Estimates, from a fitted model

# ML-estimated bulk modulus [gigapascals]; ML-estimated volume per atom [Å³]; ML-estimated melting point [K]
Dy2CdAl2O7 (I4/mmm) 180 11.14 1949
Si(Mo3S4)2 90 17.96 1559
K2CeV2O8 47 16.27 1303
TbAgS2 64 22.3 1471
K5Ca5Zn6F27 51 14.35 1134
BiP 44 25.9 775
Na3ScCl6 20 24.6 842
Sb2Ni2O7 190 10.73 1802